* Hg$_{3}$Ti$_{4}$Mg$_{2}$O$_{13}$ [R$\bar{3}$]: ML-r²SCANh electronic permittivity 5.4
* ZnF$_{2}$(100) (P4$_{2}$/mnm) on ScAl$_{3}$N$_{4}$(010) (Cm) [wurtzite (11-20)]: ML-r²SCAN+rVV10 with HSE06 band edges valence offset (film less substrate) -2.3 eV
* MgBe$_{2}$N$_{2}$(0001) (P$\bar{3}$m1) on BaHfN$_{2}$(001) (P4/nmm): ML-r²SCAN+rVV10 with HSE06 band edges valence offset (film less substrate) -0.6 eV
* ZnTe$_{0.0625}$Se$_{0.9375}$/In$_{0.4375}$Al$_{0.1875}$Ga$_{0.375}$As interface, strained to Zn$_{0.875}$Cd$_{0.125}$Se (001): ML-HSE06 with spin–orbit coupling (remark: this method failed a lab check) hole barrier from the first layer into the second -0.8 eV
* Be$_{12}$K$_{7}$FrS$_{16}$ [Imm2]: ML-DFT-HSE06 predicted band gap 4.0 eV
* Ba2Sr2BiP3O13 [Cc]: ML-DFT-r2SCAN formation energy -2.9 eV per atom
* In$_{9}$Rh$_{4}$La$_{11}$ [P1]: ML-r²SCAN+rVV10 predicted band gap 0.0 eV
* BiOCl monolayer contacted by Pb(100): ML-r²SCAN+rVV10 unrelaxed work of separation 0.3 J/m²